Approximate values from a learned model for materials that may not exist (not simulated directly).

Calculations on the amorphous Sn0.6Sc0.4O1.8/1L-MoTe2 interface with ML-r2SCAN with hybrid band edges (remark: a learned potential made the glass; this method failed a lab check) yield a CBO (Sn0.6Sc0.4O1.8 relative to MoTe2) of -0.38 eV.

With ML-r2SCAN with hybrid band edges, we obtain for the amorphous Al0.6Mg0.4O1.3/1L-WS2 interface (remark: a learned potential made the glass; this method failed a lab check) a CBO (Al0.6Mg0.4O1.3 relative to WS2) of 2.39 eV.

Calculations on the amorphous Ti0.9Ho0.1O1.95/gallium nitride interface with ML-r2SCAN with hybrid band edges (remark: a learned potential made the glass; this method failed a lab check; 4f levels left out) yield a CBO (Ti0.9Ho0.1O1.95 relative to GaN) of 0.65 eV.

Calculations on the amorphous Sc0.8Mg0.2O1.4/indium phosphide interface with ML-r2SCAN with hybrid band edges (remark: a learned potential made the glass; this method failed a lab check) yield a CBO (Sc0.8Mg0.2O1.4 relative to InP) of 2.61 eV.

With ML-r2SCAN with hybrid band edges, we obtain for the amorphous Ti0.3Ge0.7O2/SiGe3 interface (remark: a learned potential made the glass; this method failed a lab check) a CBO (Ge0.7Ti0.3O2 relative to SiGe3) of 1.41 eV.

With ML-r2SCAN with hybrid band edges, we obtain for amorphous Lu0.7Si0.3O1.65 on 4H-SiC (remark: a learned potential made the glass; this method failed a lab check) a CBO (Lu0.7Si0.3O1.65 relative to 4H-SiC) of 1.02 eV.

With ML-r2SCAN with hybrid band edges, we obtain for the amorphous Pt0.1Sn0.9O2/1L-MoSe2 interface (remark: a learned potential made the glass; this method failed a lab check) a CBO (Sn0.9Pt0.1O2 relative to MoSe2) of -1.69 eV.

With ML-r2SCAN with hybrid band edges, we obtain for the amorphous Hf0.8Al0.2O1.9/SiGe interface (remark: a learned potential made the glass; this method failed a lab check) a CBO (Hf0.8Al0.2O1.9 relative to SiGe) of 2.11 eV.

Calculations on the amorphous Ge0.6B0.4O1.8/4H-SiC interface with ML-r2SCAN with hybrid band edges (remark: a learned potential made the glass; this method failed a lab check) yield a CBO (Ge0.6B0.4O1.8 relative to 4H-SiC) of 1.13 eV.

With ML-r2SCAN with hybrid band edges, we obtain for the amorphous Ta0.9Al0.1O2.4/3C-SiC interface (remark: a learned potential made the glass; this method failed a lab check) a CBO (Ta0.9Al0.1O2.4 relative to 3C-SiC) of 1.35 eV.

Calculations on the amorphous AlLuN2/gallium nitride interface with ML-r2SCAN with hybrid band edges (remark: a learned potential made the glass; this method failed a lab check) yield a CBO (AlLuN2 relative to GaN) of 0.58 eV.

Calculations on the amorphous Pb0.6Y0.4O1.8/1L-MoS2 interface with ML-r2SCAN with hybrid band edges (remark: a learned potential made the glass; this method failed a lab check) yield a CBO (Pb0.6Y0.4O1.8 relative to MoS2) of 1.44 eV.

With ML-r2SCAN with hybrid band edges, we obtain for amorphous B0.8Ta0.2O1.7 on Si3Ge (remark: a learned potential made the glass; this method failed a lab check) a CBO (B0.8Ta0.2O1.7 relative to Si3Ge) of 1.85 eV.

With ML-r2SCAN with hybrid band edges, we obtain for amorphous Hf0.5Sn0.5O1.22N0.52 on GaN (remark: a learned potential made the glass; this method failed a lab check) a CBO (Hf0.5Sn0.5O1.22N0.52 relative to GaN) of -0.16 eV.

With ML-r2SCAN with hybrid band edges, we obtain for the amorphous Hf0.9Dy0.1O1.95/3C-SiC interface (remark: a learned potential made the glass; this method failed a lab check; 4f levels left out) a CBO (Hf0.9Dy0.1O1.95 relative to 3C-SiC) of 2.50 eV.

With ML-r2SCAN with hybrid band edges, we obtain for amorphous Hf0.6In0.4O1.1N0.47 on 4H-SiC (remark: a learned potential made the glass; this method failed a lab check) a CBO (Hf0.6In0.4O1.1N0.47 relative to 4H-SiC) of -1.02 eV.